Estimates, from a fitted model

# ML-estimated lattice thermal conductivity [W/(m K)]; ML-estimated volume per atom [Å³]; ML-estimated tensile modulus [GPa]
CuIn0.8Al0.2Te2: 3.6, 29.0, 53
Bi7Te2.88S0.12: 0.70, 34.0, 47.6
ZnPdTm: 2.7, 19.01, 87
BeGeSb2: 20, 24.8, 90
EuCuN: 4.8, 16.69, 115
Zn3Sm2Te3Se3: 1.2, 26.8, 59